Surrogate-model predictions (not first-principles results).

When monoclinic MgMnO6Y2 in No. 12 (at 300 K) is calculated with ML-r2SCAN+U, the lattice thermal conductivity κl in the absence of isotopic disorder is 6.1 W/(m·K). We ran ML-DFT-r2SCAN on rhombohedral Li2O6SnTe in No. 146 (at 300 K) and found that its lattice thermal conductivity κl in the absence of isotopic disorder is 8.3 W/(m·K). When orthorhombic As2GaKRa in No. 66 is calculated with ML-DFT-r2SCAN, the isotope-pure κph at room temperature, averaged over directions (BTE, r2SCAN) is 1.16 W/(m·K). We ran ML-DFT-r2SCAN on cubic KMnO6SrTa in No. 216 (temperature: 300) and found that its isotope-pure κph at room temperature, averaged over directions (BTE, r2SCAN) is 9.0 W/(m·K). We ran ML-DFT-r2SCAN on tetragonal Cd2MgTe4Zn in No. 121 (temperature: 300) and found that its isotope-pure κph at room temperature, averaged over directions (BTE, r2SCAN) is 5.1 W/(m·K). We ran ML-DFT-r2SCAN on monoclinic AgAuGeRaS4 in No. 4 (temperature: 300) and found that its isotope-pure κph at room temperature, averaged over directions (BTE, r2SCAN) is 0.70 W/(m·K). When orthorhombic IrMg3O6 in No. 52 (at 300 K) is calculated with ML-DFT-r2SCAN, the lattice thermal conductivity κl in the absence of isotopic disorder is 4.7 W/(m·K). We ran ML-DFT-r2SCAN on monoclinic Be5Ge3K2La6O21 in No. 5 (at 300 K) and found that its lattice thermal conductivity κl in the absence of isotopic disorder is 2.46 W/(m·K). When AlCd2GaBiTe6Au in Pmn21 is calculated with ML-r2SCAN+rVV10, the isotope-pure κph at room temperature, averaged over directions (BTE, r2SCAN) is 0.55 W/(m·K). When tetragonal Al2LaTe4 in No. 82 is calculated with ML-DFT-r2SCAN, the isotope-pure κph at room temperature, averaged over directions (BTE, r2SCAN) is 1.16 W/(m·K). When tetragonal PbSe2Sr in No. 123 (at 300 K) is calculated with ML-r2SCAN+rVV10, the lattice thermal conductivity κl in the absence of isotopic disorder is 2.70 W/(m·K). We ran ML-DFT-r2SCAN on rhombohedral HfIn2MgO6 in No. 146 (at 300 K) and found that its lattice thermal conductivity κl in the absence of isotopic disorder is 8.9 W/(m·K).